crystal	space group	system	method	remark	result
AuRh₆V	P4/mmm, No. 123	-	ML-r2SCAN	-	bulk modulus B0 254 GPa
NaCl-type ErAs(100)/cubic AgCl(110) junction, lattice match 3	-	-	ML-r2SCAN+rVV10	this method failed a lab check	work of interfacial separation 1.2 J m-2
Ir₃Mo₂Cr₃Zn₂Hf₁₀	P4₂/mmc, No. 131	-	ML-r2SCAN	-	formation enthalpy -0.4 eV per atom
RhScF₆	R3̄, No. 148	-	ML-HSE06	-	ε∞ 2.6
MgNb2C	P63/mmc	-	ML-r2SCAN, quasi-harmonic to first order	-	mean linear thermal expansion coefficient at 300 K from r2SCAN 7 10⁻⁶/K
Ba2LaAg6	P6/mmm	(20-21) surface	ML-r2SCAN	-	E_vac − EF 2.8 eV
aluminum niobate	P2₁/c, No. 14	-	ML-r2SCAN, quasi-harmonic to first order	-	mean linear thermal expansion coefficient at 300 K from r2SCAN 7 10⁻⁶/K
InGaAsSb	I212121	(012) surface	ML-r2SCAN	-	valence band maximum below the vacuum level 4.9 eV